These calculated values have been blurred a little, so none is exact

BN (F-43m), 1NN complex of the C_N substitutional defect with O occupying one N site by approximate HSE06 (remark: at or just beyond a band edge in HSE06) => 0/-2 thermodynamic level (from VBM) 5.74 eV
baddeleyite-type HfO2, Sr substituting for Hf in the first coordination shell of Al at a site normally held by Hf by approximate HSE06 (remark: the host may rearrange around Al_Hf–Sr_Hf(-1)) => transition level above valence band (-1/-3) 1.9 eV
alpha-quartz SiO2, S on O's site next to interstitial K by approximate HSE06 (remark: S_O–K_i(+2) is lower with its parts further apart; S_O–K_i(+1) is lower with its parts further apart) => ε(+2/+1) referenced to the valence band edge 0.48 eV
4H-SiC, As on Si's site next to F on C's site by approximate HSE06 (remark: at or just beyond a band edge in HSE06) => ε(0/-1) referenced to the valence band edge 2.87 eV
zircon-type ZrSiO4, nearest-neighbor pair of Y on the Zr site and an Al atom occupying a Si site by approximate HSE06 => -1/-2 ionization level above the VBM 1.03 eV
corundum (Al2O3), carbon at an oxygen site next to nitrogen in place of one oxygen atom by approximate HSE06 (remark: C_O–N_O(+5) may not be converged; the host may rearrange around C_O–N_O(+3)) => +5/+3 thermodynamic level (from VBM) 1.07 eV
zinc-blende CdTe (F-43m), Ag on Cd's site by approximate HSE06 => energy of the 0/-1 transition above the valence band top 0.64 eV